Rough figures, taken from calculations and perturbed at random.

The approximate r2SCAN prediction for the top of the highest hop in which the guest moves of V_{Ga}-mediated Sc_{Ga} diffusion in GaP (gallium monophosphide) (-3 charge state) is about 0.7 eV.
What does approximate HSE06 + SOC give for the shift of the electron barrier of boron incorporated interstitially in an amorphous Ti0.50Si0.50 film contacting Si (site 2 of sample 4, with 1 titanium and 2 silicon neighbors)? 0.14 eV.
In the approximate r2SCAN+rVV10 description of trigonal BaSb2O6(11-20)/tetragonal Ba2SnO4(001), the work of separation is 1.3 J/m².
Using approximate HSE06, we find that the transition level below conduction band (-1/-2) for the Be-Mg pair (Be_{Ga}–Mg_{Ga}) in β-gallium sesquioxide is about 2.94 eV.
Checked the approximate HSE06 binding energy (positive if they attract) (between neutral defects) for C on O's site next to Y on Hf's site in monoclinic HfO2 (P21/c) and got 3.05 eV.
